The (111) surface of BaCo7O12 [Im-3] was studied in ML-r2SCAN meta-GGA, where its γ$_{surf}$ equals 1.3 J/m2.